Estimates, from a fitted model

For each compound: ML-estimated lattice constant a [Å]; ML-estimated energy of formation [eV/atom]
Ag1.99Cu0.01Zn0.89Fe0.11SnS4 (I-4, No. 82): 5.743 -0.49
Dy2Ru2O7 (Fd-3m, No. 227): 10.46 -2.50
LiZnSnF6 (Fd-3m, No. 227): 6.136 -2.67
ErGaO3 (R-3c, No. 167): 5.536 -3.14
YNa3CSO7 (P41, No. 76): 8.15 -2.29
Sc0.9Al0.1N (Fm-3m, No. 225): 4.793 -2.07
La3DySb3 (I-43d, No. 220): 9.55 -1.24
Ag10Zn2Sb4S13 (I-43m): 10.34 -0.29
LaFe4Pd3S12 (Im-3, No. 204): 9.02 -0.73
TaTiAsOsW (Im-3m, No. 229): 6.49 -0.48
GdBi3 (Pm-3m, No. 221): 4.711 -0.55
BaNi3Ge7 (R-3c, No. 167): 8.21 -0.36
Ba2Nd0.84Mn0.16MoO6 (I4/m, No. 87): 6.51 -2.94
Si3NiP3.9As0.1 (I-42m): 5.307 -0.34
CsCrVCl6 (Fd-3m): 10.16 -1.70
NaMgAl3N4 (I41/a, No. 88): 7.54 -1.29
CeFeBr3Ge (P6/mmm, No. 191): 7.18 -1.30
YCo4.63Ga7.37 (I4/mmm, No. 139): 8.28 -0.38
Ca3Co(CO)3 (P63/m, No. 176): 7.31 -1.68
ZrSc2Te (P63/mmc, No. 194): 3.740 -0.79
CdSc2S3.6Se0.4 (Fd-3m, No. 227): 10.71 -1.76
KBa2Nb3O10 (P4/mmm, No. 123): 4.003 -3.05
Cu3W (P63/mmc, No. 194): 4.191 0.18
Hf21Mn8Sn7C12 (Fm-3m, No. 225): 5.284 -0.72